Machine-learning estimates for known or invented materials (not simulated directly):

crystal; functional; result
C2/m AlNbO4(001) on P21/c Ba2TiO4(001); ML-r2SCAN+rVV10 with HSE06 band edges; valence-band offset (AlNbO₄ minus Ba₂TiO₄) -1.42 eV
Ag₂BaS₂(0001) on top of Ge(100), lattice match 2; ML-r2SCAN+rVV10 with HSE06 band edges; valence-band offset (Ag₂BaS₂ minus Ge) -1.33 eV